ML-r2SCAN meta-GGA predicts that orthorhombic Mo₂Ni₃Si₅ [Ibam, orthorhombic] has a bulk resistivity at room temperature of 40.0 micro-ohm cm.
ML-r2SCAN meta-GGA gives rhombohedral Pd₄Bi₃As₅ [R3, rhombohedral] a formation energy from the elements of -0.25 eV/atom.
ML-r2SCAN meta-GGA predicts that amorphous Si₃₁.₃Mg₈.₃O₃₉.₂N₂₁.₁ (remark: a learned potential made the glass) has a formation energy of -2.19 eV/atom.
ML-r2SCAN+U+rVV10 predicts that monoclinic Ba₂SrY₂Cu₂TiO₁₀ [C2/m, monoclinic] has a shear modulus of elasticity of 72 GPa.
ML-HSE06 hybrid DFT gives nitrogen replacing oxygen in orthorhombic Li₄AlFe₃O₈ [Amm2, orthorhombic] (remark: further charges may be stable) a (-/0) charge transition level above the VBM of 1.41 eV.
ML-r2SCAN+rVV10 gives single-layer GaS on a Zn(0001) electrode an unrelaxed work of separation W_sep of 0.32 J m-2.
ML-r2SCAN+D4 gives trigonal Li₃Ag₁₄FeBr₁₈ [P31m, trigonal] a predicted energy band gap of 0.58 eV.
ML-r2SCAN+rVV10 predicts that amorphous Si₂₈.₆Ca₇.₁O₆₄.₃ (remark: a learned potential made the glass) has a formation energy of -3.05 eV/atom.
ML-r2SCAN meta-GGA predicts that Be3Sc on amorphous HfSiO4 (remark: a learned potential made the glass) has an unrelaxed work of separation of 2.67 J m-2.
ML-r2SCAN+rVV10 gives two-layer AuSe (remark: this method failed a lab check) a reversible work of separation per unit interface area of 0.400 J m-2.
ML-r2SCAN+rVV10 predicts that amorphous Co63Ca24B13 oxide (remark: a learned potential made the glass) has an elastic modulus (E) of 78 GPa.
ML-r2SCAN meta-GGA predicts that a neutral vacant titanium site in cubic ZrTi₃Tb₄ [Pm3̄m, cubic] (Ti-rich) has a defect formation enthalpy ΔH_f of 1.08 eV.
ML-r2SCAN meta-GGA predicts that monoclinic ScTiO₃F [C2/m, monoclinic] has a direction-averaged phonon thermal conductivity of the isotopically pure crystal at 300 K from the Boltzmann transport equation with r2SCAN of 6.0 W m-1 K-1.
ML-r2SCAN+rVV10 predicts that two-layer Ta₂CS₂ (remark: this method failed a lab check) has a reversible work of separation per unit interface area of 0.385 J m-2.
ML-r2SCAN meta-GGA gives the (110) surface of Y2SiRh3 [P4/mmm] a work function φ of 3.60 eV.
ML-r2SCAN+rVV10 predicts that rhombohedral ZnScGaO₄ [R3̄, rhombohedral] has a bulk modulus B of 153 GPa.
ML-r2SCAN meta-GGA predicts that a dilute Mg dopant in hexagonal titanium [P6₃/mmc, hexagonal] has an E_sol relative to the pure solute element of 0.65 eV.
ML-r2SCAN meta-GGA predicts that the hexagonal NbCo₃B₂(101̄0) surface [P6/mmm, hexagonal] has a work function φ of 4.68 eV.
ML-r2SCAN+rVV10 with HSE06 band edges predicts that Cmcm SnSe(010) on I4/m Ba2CaWO6(001) has a valence band offset ΔE_v (positive if lower in the substrate) of 3.13 eV.
ML-r2SCAN+rVV10 gives monoclinic SrPrMgRuO₆ [Pc, monoclinic] a formation energy from the elements of -2.72 eV/atom.
ML-r2SCAN+D3 gives amorphous germanium-silicon-arsenic-tellurium-selenium (25 at.% Ge, 12 at.% Si, 24 at.% As, 27 at.% Te and 12 at.% Se) (remark: a learned potential made the glass) a predicted gap without tail states of 1.20 eV.
ML-r2SCAN meta-GGA gives monoclinic Y₄SiPS₂ [P2/m, monoclinic] a shear modulus of elasticity of 59 GPa.
ML-r2SCAN meta-GGA predicts that a dilute Cu dopant in bcc chromium metal has an E_sol relative to the pure solute element of 0.90 eV.
ML-r2SCAN meta-GGA predicts that wurtzite-stannite Ag₂ZnGeS₄ (at 300 K) has a monoisotopic lattice thermal conductivity of 1.15 W m-1 K-1.